formula, space group, system, method, remark, result
Cr₃Si, "Pnma, No. 62", (021) slab, ML-r2SCAN, -, work function Φ 4.29 eV
"amorphous Ta₂O₅–SiO₂–Al₂O₃ (42.5 mol% Ta₂O₅, 42.5 mol% SiO₂, 15 mol% Al₂O₃)", -, -, an ML model of a learned potential, -, density ρ 4.91 g/cc
Cd(0001) coating on Ca-terminated CaZrO₃(010) (orthorhombic perovskite structure), -, -, ML-r²SCAN+rVV10 with HSE06 band edges, -, n-type barrier height 2.12 eV
"InₓAl₁₋ₓP (x = 0.125)/Si₁₋ₓGeₓ (x = 0.65625), strained to Si₀.₇₅Ge₀.₂₅ (001)", -, -, ML-HSE06+SOC, this method failed a lab check, conduction-band offset (second layer minus the first layer) 0.24 eV
cubic Li₂Te(111) on a trigonal GaPO₄(0001) substrate, -, -, ML-r²SCAN+rVV10 with HSE06 band edges, -, valence-band offset (film minus the substrate) 3.39 eV
"amorphous Ta₂O₅–K₂O (66 mol% Ta₂O₅, 34 mol% K₂O)", -, -, ML-r2SCAN, a learned potential made the glass, static dielectric constant 14.3
TiRh₃Ga₂, "P4/nmm, No. 129", -, ML-r2SCAN, -, formation energy -0.82 eV atom⁻¹
a-SiO₂/a-HfO₂ (oxide layer: 75% Be + 25% Pr), -, -, ML-r2SCAN, a learned potential made the glass; this method failed a lab check; the HfO2 is largely crystalline, threshold voltage shift -0.154 V
amorphous Si₁₄Sb₆Te₅₃Se₂₇ (at.%), -, -, ML-HSE06, a learned potential made the glass, predicted electronic gap not counting tail states 1.59 eV
"β-AlInₓGa₁₋ₓO₃ (x = 0.25)/β-AlInₓGa₁₋ₓO₃ (x = 0.5), strained to β-Al₀.₇₅Ga₁.₂₅O₃ (010)", -, -, an ML model of a dielectric-dependent hybrid+SOC, this method failed a lab check, valence-band offset (first layer minus the second layer) -0.06 eV
RbCl₂F₇, "P1̄, No. 2", -, ML-HSE06, -, predicted VBM–CBM gap 4.95 eV
PtAu₃Ga₈, "Pmma, No. 51", -, ML-r2SCAN, -, formation energy -0.28 eV atom⁻¹
I-42m Cu2ZnGeSe4(001) on Cmcm InVO4(011), -, -, ML-r²SCAN+rVV10 with HSE06 band edges, -, valence-band offset (film minus the substrate) 3.47 eV
amorphous Ga₁₆Sb₁₁Se₅₇S₁₆ (at.%), -, -, ML-r²SCAN+D3, a learned potential made the glass, per-atom formation energy -0.28 eV atom⁻¹
CaY₂Rh, "P4/mmm, No. 123", -, ML-r2SCAN, -, plasma frequency 3.34 eV
Na₄Be₃O₅, "C2/c, No. 15", -, ML-r²SCAN+U, -, predicted VBM–CBM gap 3.97 eV
Ga₂Fe₉Ge₂B₆, "P312, No. 149", -, ML-r2SCAN, -, mean linear CTE at 300 K 10.2 ppm/°C
LaMg₂Pd₉, "P4/mmm, No. 123", (113) slab, ML-r2SCAN, -, work function Φ 4.07 eV
"β-Al₁.₂₅In₀.₂₅Ga₀.₅O₃/β-(AlₓGa₁₋ₓ)₂O₃ (x = 0.75), strained to β-Ga₂O₃ (2̄01)", -, -, an ML model of a dielectric-dependent hybrid+SOC, this method failed a lab check, conduction-band offset (second layer minus the first layer) 0.41 eV
CoTiO₃, "P1̄, No. 2", -, ML-r²SCAN+U, without LO-TO splitting, top zone-centre optical mode 716 cm^-1
Zr₆AgTe₂, "P6̄2m, No. 189", (101̄0) slab, ML-r2SCAN, -, Ead of H using r²SCAN -1.35 eV
amorphous S₆₀Te₂₀Si₂₀, -, -, ML-HSE06, a learned potential made the glass, predicted electronic gap not counting tail states 2.34 eV
LiV(PO4)F, P-1, -, ML-r²SCAN+U, -, average electron effective mass 6.7 m0
YP₅, "P2₁/m, No. 11", N dopant on a P site (N_P), ML-HSE06, further charges may be stable, charge-state transition level (−/0) referenced to the VBM 1.04 eV